ML estimates for materials that may not exist (not simulated directly)

Within ML-r2SCAN+D4, HfZr3C2S2 (P3m1) is found to have an incompressibility of 179 GPa.
CaSi₂Mo₂IrRh₁₆ (P4mm) was studied in ML-PBEsol+SOC, where its room-temperature resistivity equals 22.9 μΩ·cm.
Within ML-HSE06, Te on Sb's site in Ca2ScSbO6 (P21/c) (remark: further charges may be stable) is found to have an ε(+1/0) − E_v of 4.32 eV.
La₁₂S₅Ag (P-1) was studied in ML-r2SCAN+rVV10, where its plasma frequency equals 1.71 eV.
HgSmCsTe₃ (Cmcm) was studied in ML-r2SCAN+rVV10 (remark: 4f levels left out), where its estimated band gap equals 1.32 eV.
Within ML-PBEsol, LiP₄O₅ (I4/m) is found to have a modulus of rigidity of 14.6 GPa.
Within ML-HSE06, YFr₃H₆ (P2₁/c) is found to have an estimated band gap of 3.55 eV.
La6Al2SiS14 (P3) was studied in ML-r2SCAN, where its heat of formation equals -2.07 eV per atom.
A native O interstitial (Oᵢ) in MgPbB₂O₆ (R-3) was studied in ML-r2SCAN with HSE06 band edges (remark: further charges may be stable), where its ε(+1/0) − E_v equals 1.08 eV.
Sn₂Rb₈CsTe₇P₉ (Cm) was studied in ML-r2SCAN, where its heat of formation equals -0.65 eV per atom.
Within ML-r2SCAN, Al₂O₃–SiO₂–Y₂O₃ glass (61.7 mol% Al₂O₃, 33.3 mol% SiO₂, 5 mol% Y₂O₃) (remark: a learned potential made the glass) is found to have a ΔE_f of -3.13 eV per atom.
V3Cr2Ga2C2 (C2/m) was studied in ML-r2SCAN, where its plasma frequency equals 1.90 eV.
Hg2RuO3(SeO3) (Pbcm) was studied in ML-r2SCAN, where its CBM effective mass equals 1.92 m_0.
V₁₈CsFr₂Sb₃P₄ (P6₃/mmc) was studied in ML-r2SCAN, where its incompressibility equals 52 GPa.
the a-Ga₀.₆Ti₀.₄N₁.₁₃–GaN interface was studied in ML-r2SCAN with hybrid band edges (remark: a learned potential made the glass; this method failed a lab check), where its electron tunneling barrier equals 0.29 eV.
Within ML-r2SCAN, the Ga_Ca–Ca_Ga double antisite in GaPtCa (Pnma) (charge: 0) is found to have a formation energy of a close antisite pair of 1.93 eV.
Within ML-HSE06+SOC, the GaSb/Ga₀.₅₆₂₅In₀.₄₃₇₅As heterojunction (substrate: InP(001)) (remark: this method failed a lab check) is found to have a conduction-band edge of In₀.₄₃₇₅Ga₀.₅₆₂₅As above that of GaSb of -0.85 eV.
Within ML-r2SCAN+rVV10, the (111) surface of BeTe (F-43m) (from the bulk band edges) is found to have a valence band maximum below the vacuum level of 5.39 eV.
Within ML-r2SCAN+rVV10 with HSE06 band edges, a film of orthorhombic MgGeN₂(010) on Sn₂ZrTiO₆(110) [I4mm] [perovskite (100)] is found to have a valence-band edge of MgGeN₂ above that of Sn₂ZrTiO₆ of -0.56 eV.
Ga₂ZnMo (I4/mmm) was studied in ML-r2SCAN, where its room-temperature resistivity equals 15.7 μΩ·cm.
C₁₅H₁₂O₇ (P-1) was studied in ML-r2SCAN, where its static relative permittivity equals 4.46.
Within ML-r2SCAN+rVV10, the (0001) surface of KAu31S16 (R-3m) (from the bulk band edges) is found to have a valence band maximum below the vacuum level of 5.69 eV.
AuNa₃O₃ (P4₂/mnm) was studied in ML-r2SCAN, where its incompressibility equals 56 GPa.
a crystalline Mo₃ZrC₄ electrode on a-HfSiO₄ was studied in ML-r2SCAN (remark: a learned potential made the glass), where its work of adhesion W_ad for rigid separation equals 1.01 J m-2.
SrZn13SnRh9 (P63/mmc) was studied in ML-r2SCAN, where its modulus of rigidity equals 48.8 GPa.
Within ML-r2SCAN, HfO₂–La₂O₃–Ta₂O₅ glass (84.4 mol% HfO₂, 10.4 mol% La₂O₃, 5.2 mol% Ta₂O₅) (remark: a learned potential made the glass) is found to have a total dielectric constant (electronic + ionic) of 20.4.
BeCu on SiGe(001) was studied in ML-r2SCAN, where its specific interface energy γ_i equals 1.24 J m-2.
the Al₀.₉₃₇₅In₀.₀₆₂₅Sb/Mg₀.₆₈₇₅Zn₀.₃₁₂₅Te heterojunction (substrate: MgSe₀.₁₈₇₅Te₀.₈₁₂₅(110)) was studied in ML-HSE06+SOC (remark: this method failed a lab check), where its conduction-band edge of Zn₀.₃₁₂₅Mg₀.₆₈₇₅Te above that of In₀.₀₆₂₅Al₀.₉₃₇₅Sb equals 0.15 eV.
MgCd3Te4 (P-43m) was studied in ML-r2SCAN, where its valence-band hole effective mass equals 0.71 m_0.
A (10-10)-oriented surface of Mn₃C₆N₈S₃ (P-6) was studied in ML-r2SCAN+rVV10, where its surface energy σ equals 0.23 J m-2.
As₅₅S₂₅Se₂₀ glass was studied in ML-r2SCAN (remark: a learned potential made the glass), where its total dielectric constant (electronic + ionic) equals 10.7.
A neutral Y vacancy (V_Y) in Y₃Se₄ (R-3) (Y-rich) was studied in ML-r2SCAN, where its E_f equals 1.52 eV.